Estimates, from a fitted model

# ML-estimated volume modulus [GPa]; ML-estimated formation energy [eV/at.]; ML-estimated melting point [kelvin]
Mg0.75Ca0.25ZnNiTi3O9 191 -2.82 1800
hexagonal Hf3NbFe8 (P6_3/mmc, hexagonal) 186 -0.25 2000
Re2.7Br0.2Ga 232 -0.07 2100
Ba3MoTa0.93Nb0.07O8.5 75 -3.01 1800
P3IrAu4 137 -0.16 1200
Sr(ClO3)2 28.5 -0.87 630
LiTaTeO6 131 -2.15 1500
GdCo3 115 -0.20 1400